Estimated by a model fitted to DFT

Q: What does ML-r2SCAN+rVV10 give for KH(100) with a Cu₃Al(021) overlayer (remark: this method failed a lab check: work of separation)?
A: The work of separation is 1.08 J/m².